ML estimates for real and hypothetical materials (not calculations)

[an ML model of a dielectric-dependent hybrid+SOC] β-Al1.5In0.5O3/β-Al1.25Ga0.75O3 heterojunction (substrate: β-Al0.75Ga1.25O3(010)) (remark: this method failed a lab check): E_v(β-Al1.5In0.5O3) - E_v(β-Al1.25Ga0.75O3) = -0.2 eV
[an ML model of a dielectric-dependent hybrid+SOC] CaHfO3/SrZr0.25Ti0.75O3 heterojunction (substrate: AgNbO3(001)) (remark: this method failed a lab check): E_v(CaHfO3) - E_v(SrZr0.25Ti0.75O3) = -0.4 eV
[an ML model of a dielectric-dependent hybrid+SOC] LaScO3/Sr0.5Ca0.5TiO3 heterojunction (substrate: Ba0.5Sr0.5TiO3(001)) (remark: this method failed a lab check): E_v(LaScO3) - E_v(Sr0.5Ca0.5TiO3) = -0.2 eV
[an ML model of a dielectric-dependent hybrid+SOC] AgTaO3/SrSn0.25Ti0.75O3 heterojunction (substrate: KTaO3(001)) (remark: this method failed a lab check): E_v(AgTaO3) - E_v(SrSn0.25Ti0.75O3) = 0.5 eV
[an ML model of a dielectric-dependent hybrid+SOC] CaTiO3/YAlO3 heterojunction (substrate: LaAlO3(001)) (remark: this method failed a lab check): E_v(CaTiO3) - E_v(YAlO3) = 0.4 eV
[an ML model of a dielectric-dependent hybrid+SOC] β-AlIn0.5Ga0.5O3/β-Al1.5In0.25Ga0.25O3 heterojunction (substrate: β-AlGaO3(−201)) (remark: this method failed a lab check): E_v(β-AlIn0.5Ga0.5O3) - E_v(β-Al1.5In0.25Ga0.25O3) = 0.5 eV
[an ML model of a dielectric-dependent hybrid+SOC] Ba0.5Ca0.5Hf0.25Ti0.75O3/La0.5Y0.5Al0.5Sc0.5O3 on NaNbO3(001) (remark: this method failed a lab check): E_v(Ba0.5Ca0.5Hf0.25Ti0.75O3) - E_v(La0.5Y0.5Al0.5Sc0.5O3) = 0.1 eV
[an ML model of a dielectric-dependent hybrid+SOC] LaGa0.75Sc0.25O3/KTaO3 heterojunction (substrate: Ba0.5Sr0.5Zr0.75Sn0.25O3(001)) (remark: this method failed a lab check): E_v(LaGa0.75Sc0.25O3) - E_v(KTaO3) = -0.1 eV
[an ML model of a dielectric-dependent hybrid+SOC] Sr0.5Pb0.5HfO3/PbHfO3 heterojunction (substrate: Ca0.5Pb0.5HfO3(001)) (remark: this method failed a lab check): E_v(Sr0.5Pb0.5HfO3) - E_v(PbHfO3) = 0.0 eV
[an ML model of a dielectric-dependent hybrid+SOC] K0.5Na0.5TaO3/NaTa0.5Sb0.5O3 heterojunction (substrate: SrTiO3(001)) (remark: this method failed a lab check): E_v(K0.5Na0.5TaO3) - E_v(NaTa0.5Sb0.5O3) = 0.4 eV
[an ML model of a dielectric-dependent hybrid+SOC] LaScO3/La0.5Bi0.5GaO3 heterojunction (substrate: SrTiO3(001)) (remark: this method failed a lab check): E_v(LaScO3) - E_v(La0.5Bi0.5GaO3) = -0.6 eV
[an ML model of a dielectric-dependent hybrid+SOC] PbZr0.25Sn0.75O3/LaIn0.25Lu0.75O3 heterojunction (substrate: BaZr0.25Ti0.75O3(001)) (remark: this method failed a lab check): E_v(PbZr0.25Sn0.75O3) - E_v(LaIn0.25Lu0.75O3) = 0.1 eV
[an ML model of a dielectric-dependent hybrid+SOC] SrZrO3/AgTaO3 heterojunction (substrate: PbHfO3(001)) (remark: this method failed a lab check): E_v(SrZrO3) - E_v(AgTaO3) = -1.1 eV
[an ML model of a dielectric-dependent hybrid+SOC] K0.5Ag0.5TaO3/KNb0.5Sb0.5O3 heterojunction (substrate: SrZr0.5Hf0.5O3(001)) (remark: this method failed a lab check): E_v(K0.5Ag0.5TaO3) - E_v(KNb0.5Sb0.5O3) = 0.3 eV
[an ML model of a dielectric-dependent hybrid+SOC] CaTiO3/Sr0.5Pb0.5HfO3 heterojunction (substrate: PrScO3(001)) (remark: this method failed a lab check): E_v(CaTiO3) - E_v(Sr0.5Pb0.5HfO3) = -0.7 eV
[an ML model of a dielectric-dependent hybrid+SOC] Y0.5Bi0.5InO3/KTa0.25Nb0.75O3 on Ba0.5Sr0.5TiO3(001) (remark: this method failed a lab check): E_v(Y0.5Bi0.5InO3) - E_v(KTa0.25Nb0.75O3) = 0.8 eV
[an ML model of a dielectric-dependent hybrid+SOC] KNbO3/PbZrO3 heterojunction (substrate: Ba0.5Pb0.5HfO3(001)) (remark: this method failed a lab check): E_v(KNbO3) - E_v(PbZrO3) = -0.4 eV
[an ML model of a dielectric-dependent hybrid+SOC] KNbO3/K0.5Na0.5SbO3 heterojunction (substrate: KTaO3(001)) (remark: this method failed a lab check): E_v(KNbO3) - E_v(K0.5Na0.5SbO3) = 0.4 eV
[an ML model of a dielectric-dependent hybrid+SOC] LaGaO3/PbHfO3 heterojunction (substrate: K0.5Ag0.5NbO3(001)) (remark: this method failed a lab check): E_v(LaGaO3) - E_v(PbHfO3) = -0.8 eV
[an ML model of a dielectric-dependent hybrid+SOC] BaTi0.5Ge0.5O3/YScO3 heterojunction (substrate: YLuO3(001)) (remark: this method failed a lab check): E_v(BaTi0.5Ge0.5O3) - E_v(YScO3) = 0.1 eV
[an ML model of a dielectric-dependent hybrid+SOC] β-Al0.75In0.5Ga0.75O3/β-Ga2O3 heterojunction (substrate: β-Al0.5Ga1.5O3(−201)) (remark: this method failed a lab check): E_v(β-Al0.75In0.5Ga0.75O3) - E_v(β-Ga2O3) = 0.3 eV
[an ML model of a dielectric-dependent hybrid+SOC] LaScO3/Ba0.5Pb0.5Hf0.25Ti0.75O3 on LaScO3(001) (remark: this method failed a lab check): E_v(LaScO3) - E_v(Ba0.5Pb0.5Hf0.25Ti0.75O3) = -0.6 eV
[an ML model of a dielectric-dependent hybrid+SOC] Ca0.5Pb0.5SnO3/PbTiO3 heterojunction (substrate: LaGaO3(001)) (remark: this method failed a lab check): E_v(Ca0.5Pb0.5SnO3) - E_v(PbTiO3) = -0.3 eV
[an ML model of a dielectric-dependent hybrid+SOC] KTa0.75Nb0.25O3/K0.5Na0.5SbO3 heterojunction (substrate: LaAl0.75Lu0.25O3(001)) (remark: this method failed a lab check): E_v(KTa0.75Nb0.25O3) - E_v(K0.5Na0.5SbO3) = 0.5 eV
[an ML model of a dielectric-dependent hybrid+SOC] β-Al0.5In0.25Ga1.25O3/β-Al1.25Ga0.75O3 heterojunction (substrate: β-Al1.25In0.25Ga0.5O3(010)) (remark: this method failed a lab check): E_v(β-Al0.5In0.25Ga1.25O3) - E_v(β-Al1.25Ga0.75O3) = 0.2 eV
[an ML model of a dielectric-dependent hybrid+SOC] SrHfO3/Ba0.5Sr0.5TiO3 heterojunction (substrate: LaIn0.25Y0.75O3(001)) (remark: this method failed a lab check): E_v(SrHfO3) - E_v(Ba0.5Sr0.5TiO3) = -0.9 eV
[an ML model of a dielectric-dependent hybrid+SOC] LaAl0.25In0.75O3/Sr0.5Ca0.5Sn0.25Ti0.75O3 on Ba0.5Pb0.5Zr0.5Sn0.5O3(001) (remark: this method failed a lab check): E_v(LaAl0.25In0.75O3) - E_v(Sr0.5Ca0.5Sn0.25Ti0.75O3) = 0.1 eV
[an ML model of a dielectric-dependent hybrid+SOC] SrHf0.5Ti0.5O3/YAl0.5Lu0.5O3 heterojunction (substrate: BaHf0.75Ti0.25O3(001)) (remark: this method failed a lab check): E_v(SrHf0.5Ti0.5O3) - E_v(YAl0.5Lu0.5O3) = -0.3 eV
[an ML model of a dielectric-dependent hybrid+SOC] BaTiO3/LaIn0.25Lu0.75O3 on SrHf0.75Ti0.25O3(001) (remark: this method failed a lab check): E_v(BaTiO3) - E_v(LaIn0.25Lu0.75O3) = -0.1 eV
[an ML model of a dielectric-dependent hybrid+SOC] PbHf0.5Ti0.5O3/Y0.5Bi0.5ScO3 on PbHf0.5Ti0.5O3(001) (remark: this method failed a lab check): E_v(PbHf0.5Ti0.5O3) - E_v(Y0.5Bi0.5ScO3) = 0.0 eV
[an ML model of a dielectric-dependent hybrid+SOC] SrZr0.25Ge0.75O3/BiGa0.25Sc0.75O3 heterojunction (substrate: YAl0.5Sc0.5O3(001)) (remark: this method failed a lab check): E_v(SrZr0.25Ge0.75O3) - E_v(BiGa0.25Sc0.75O3) = -1.2 eV
[an ML model of a dielectric-dependent hybrid+SOC] LaScO3/LaSc0.25In0.75O3 on KTa0.75Nb0.25O3(001) (remark: this method failed a lab check): E_v(LaScO3) - E_v(LaSc0.25In0.75O3) = -0.1 eV